Machine-learning estimates for possibly hypothetical materials

Calculations on Zn4Ta2O9 (Pbcm) with ML-r²SCANh yield an estimated band gap Eg of 4.4 eV.
Calculations on tetragonal Y2Mo3PdGa2 (I4cm) with ML-r²SCAN yield an estimated band gap Eg of 0.0 eV.
Calculations on the tetragonal PbGeC2(105) surface (I-42d) with ML-r²SCAN yield a surface energy γ of 1.0 J/m^2.
With ML-r²SCAN+rVV10 with HSE06 band edges, we obtain for Fe(110) on AlN(11−20) (wurtzite structure) an Ec − EF at the interface of 2.8 eV.
Calculations on Fm-3m Ag(111) on Fm-3m CsF(100) with ML-r²SCAN+rVV10 (remark: this method failed a lab check) yield a work of separation W_sep of 0.3 J/m^2.
Calculations on monoclinic CaMg2Cd2O4(OH)Cl (C2/m) with ML-r²SCAN+rVV10 yield a K0 of 59 GPa.
Calculations on the YIn/SiGe (001) interface with ML-r²SCAN with HSE06 band edges (remark: this method failed a lab check) yield an Ec − EF at the interface of 0.3 eV.
With ML-r²SCAN+rVV10 on a learned potential's paths, we obtain for S diffusion via vacancies in rhombohedral LaTmAsS (R3m) (path: the easiest) a diffusion barrier of 3.1 eV.